## Au3NbTe4 (P-43m, no. 215), Sc_Nb
ML-HSE06 results
remark: further charges may be stable
acceptor level (0/−) above E_v: 0.13 eV

## KRbAs2S4 (Pbca, no. 61), P_S
ML-HSE06 results
remark: further charges may be stable
acceptor level (0/−) above E_v: 1.21 eV

## GaAlS3 (Cc, no. 9), Mg_Ga
ML-HSE06 results
remark: further charges may be stable
acceptor level (0/−) above E_v: 0.73 eV

## CuAl3P2Se2 (P-4m2, no. 115), Te_P
ML-HSE06 results
remark: further charges may be stable
acceptor level (0/−) above E_v: 1.96 eV

## BiCuO2 (P2_1/m, no. 11), N_O
ML-r2SCAN+rVV10 with HSE06 band edges results
remark: further charges may be stable
acceptor level (0/−) above E_v: 0.43 eV

## Sr2MgGe2O7 melilite, Ga_Ge
ML-r2SCAN with HSE06 band edges results
remark: further charges may be stable
acceptor level (0/−) above E_v: 1.68 eV

## Sr2CaAl2As4 (C2/m), Al vacancy
ML-HSE06 results
remark: further charges may be stable
acceptor level (0/−) above E_v: 0.06 eV

## CuPt2Se4 (P2/m, no. 10), Va_Cu
ML-r2SCAN with HSE06 band edges results
remark: further charges may be stable
acceptor level (0/−) above E_v: 0.00 eV